an ML model of a dielectric-dependent hybrid+SOC predicts that the β-In0.5Al0.5GaO3/β-Lu2O3 heterojunction, pseudomorphic on β-Al1.5In0.5O3(001) (remark: this method failed a lab check) has a hole barrier from β-Al0.5In0.5GaO3 into β-Lu2O3 of -0.4 eV.
ML-r2SCAN+rVV10 gives PdSe2 monolayer in contact with Au (100) a work per unit area to rigidly separate the interface of 1.0 J m-2.
ML-r²SCAN gives Hg2Ga4In3LiTe10 (space group P-1, #2) (temperature: 300) a lattice contribution to the thermal conductivity at 300 K (directional average, single isotope per element, r2SCAN + BTE) of 0.5 W m-1 K-1.
an ML model of a dielectric-dependent hybrid+SOC gives β-Al1.25In0.25Ga0.5O3/β-Al1.5Ga0.5O3 on β-Al0.25Ga1.75O3(010) (remark: this method failed a lab check) a hole barrier from β-Al1.25In0.25Ga0.5O3 into β-Al1.5Ga0.5O3 of 0.0 eV.